# ML estimates for known or invented materials (not simulated directly)

An Au_Nb center in Ca₂LaNbO₆ in Pc, #7 was studied in ML-r2SCAN with HSE06 band edges (remark: further charges may be stable), where its (0/−1) level relative to the valence band maximum equals 1.69 eV.

Within ML-r²SCAN, YMgV₃Zn in R3m, #160 is found to have a predicted energy band gap of 0.00 eV.

amorphous P85Mo15 oxide was studied in ML-r²SCAN (remark: a learned potential made the glass), where its static relative permittivity equals 7.16.

KVO₃ in R3̄c, #167 was studied in ML-r2SCAN+rVV10, where its ΔEf equals -2.52 eV/atom.

Within ML-r²SCAN, Li₂TlTaS₄ in I4̄2m, #121 is found to have a modulus of rigidity (G) of 9.4 GPa.

Within ML-r2SCAN+rVV10, Ga₄B₂O₉ in P3̄c1, #165 is found to have a ΔEf of -2.26 eV/atom.

Within ML-r2SCAN with HSE06's shift, Sb₀.₁₆Se₀.₇S₀.₁₄ glass (remark: a learned potential made the glass; this method failed a lab check) is found to have a predicted optical band gap Eg from the Tauc plot of 1.33 eV.

bilayer HfTeS₄ was studied in ML-r2SCAN+rVV10 (remark: this method failed a lab check), where its interlayer separation energy equals 0.256 J/m^2.

A (001)-oriented surface of LaAg₁₁ in I4₁/amd, #141 was studied in ML-r²SCAN, where its surface energy γ equals 0.95 J/m^2.

Within ML-r2SCAN+rVV10 with HSE06 band edges, Si on Al's site in InAl2Sb3 in Cc (in the growth that favours it most) (remark: further charges may be stable) is found to have a midgap formation energy of 0.92 eV.

Within ML-r2SCAN with HSE06 band edges, a Hᵢ center in Sr₅Te₂S₃ in C2/m, #12 (remark: further charges may be stable) is found to have a (+1/0) level relative to the valence band maximum of 1.38 eV.

Bi₂Mo₄O₁₃ in Fm3̄m, #225 was studied in ML-r2SCAN+rVV10, where its predicted energy band gap equals 0.00 eV.